Estimated by a model fitted to DFT

estimated r²SCAN+rVV10 gives the Mg(0001)/cubic HfO$_{2}$(111) interface (remark: this method failed a lab check: work of separation) a separation work of 0.57 J/m2. estimated r²SCAN+rVV10 predicts that the V$_{5}$Si$_{3}$(100)/TeO$_{3}$(10-11) interface (remark: this method failed a lab check: work of separation) has a separation work of 7 J/m2. estimated r²SCAN+rVV10 gives the ScAl$_{3}$(100)/TiC(100) interface a separation work of 2.39 J/m2. estimated r²SCAN+rVV10 predicts that the MoSi-terminated A15-structured Mo$_{3}$Si(001)/Y(0001) interface (remark: this method has passed no lab check, and failed one on pairs that react) has an ideal work of separation (W$_{sep}$) of 3.19 J/m2. estimated r²SCAN+rVV10 predicts that the PrPt$_{2}$(110)/Gd$_{2}$O$_{3}$(110) interface (remark: this method failed a lab check: work of separation) has a separation work of 1.93 J/m2. estimated r²SCAN+rVV10 predicts that the Nb$_{4}$AlC$_{3}$(0001)/HoMg(110) interface has a separation work of 3.02 J/m2. estimated r²SCAN+rVV10 predicts that the Ru(0001)/Na$_{2}$HgO$_{2}$(001) interface (remark: this method failed a lab check: work of separation) has a separation work of 0.67 J/m2. estimated r²SCAN+rVV10 gives the HfC(100)/YNi$_{2}$(111) interface a separation work of 2.54 J/m2. estimated r²SCAN+rVV10 predicts that the orthorhombic perovskite-structured LaInO$_{3}$(100)/Ta(110) interface (remark: this method failed a lab check: a work of adhesion's change between two substrates) has an ideal work of separation (W$_{sep}$) of 3.19 J/m2. estimated r²SCAN+rVV10 predicts that the NiSb$_{2}$(101)/K$_{2}$S(111) interface (remark: this method failed a lab check: work of separation) has a separation work of 0.39 J/m2. estimated r²SCAN+rVV10 predicts that the PtSn$_{2}$(111)/LaRh$_{2}$(111) interface has a separation work of 2.18 J/m2. estimated r²SCAN+rVV10 gives the Cd(0001)/CuSe$_{2}$(101) interface a separation work of 0.76 J/m2.